Crystal & Space group & System & Theory & Remark & Result \\
\hline
HfSnO4 & Cmce & - & ML-r2SCANh & - & ε_s 15.7 \\
Ba2RhO4 & I4/mmm & - & ML-r²SCAN & - & predicted VBM–CBM gap 0.00 eV \\
largely disordered Ca3Ir/amorphous HfO2 interface, interfacial oxygen 4.5 nm⁻² & - & - & ML-r²SCAN & a learned potential made the glass & unrelaxed work of adhesion 3.17 J/m^2 \\
PdS2 & No. 227 & neutral V_{Pd} center, Pd-rich & ML-r²SCAN & - & ΔE_f 2.90 eV \\
HfCO4(101) surface & No. 2 & from the bulk band edges & ML-HSE & - & VBM depth below vacuum 8.78 eV \\
Mg2Ga2Se2S3(0001) surface & No. 164 & - & ML-r2SCAN+rVV10 & - & VBM depth below vacuum 5.62 eV \\
La2Ni2Sn & No. 71 & - & ML-r²SCAN & - & resistivity ρ at 300 K 81 uOhm cm \\
Mn2FeSnO12 & No. 5 & - & ML-r2SCAN+rVV10 & - & E_form -1.11 eV/atom \\
LiY12AlSi2Ge & No. 25 & - & ML-r²SCAN & - & B_0 52 GPa \\
MnZn4Te5 & P3m1 & - & ML-r2SCAN+rVV10 & - & effective mass of a hole (m*_h) 0.80 m_e \\
LiPO2(SnO3) & No. 19 & - & ML-HSE & - & electronic part of the relative permittivity (ε_el) 2.82 \\
Fe3Ir(30-31) surface & No. 194 & - & ML-r²SCAN & - & surface energy 2.37 J/m^2 \\
amorphous Si83Hf9Fe8 oxide & - & - & ML-r2SCAN+rVV10 & a learned potential made the glass & Young modulus 68 GPa \\
47Y2O3·31Ta2O5·13Sc2O3·9Al2O3 glass & - & - & ML-r²SCAN & a learned potential made the glass & predicted band gap (tail states included) 4.03 eV \\
Hf20In3Au2N5(101) surface & No. 10 & - & ML-r2SCAN+rVV10 & - & vacuum work function 3.96 eV \\
La5Ni2Ag & I4/mcm & - & ML-r²SCAN & - & ħω_p 2.29 eV \\